Formula  Method  Remark  Estimated Tauc bandgap E_g [eV]
amorphous Ti0.54Al0.46O1.098N0.448  ML-r2SCAN with HSE06's shift  a learned potential made the glass; this method failed a lab check  3.43